# Predictions of a model fitted to DFT (not simulated directly)

ML-HSE06 run on Cl6 Cs2 Se1(111) (No. 225), from the bulk band edges finished: ionization energy = 6.8 eV
ML-r2SCAN run on Na2CrAuS2F2 (R-3) finished: mean electron effective mass = 1.2 m_e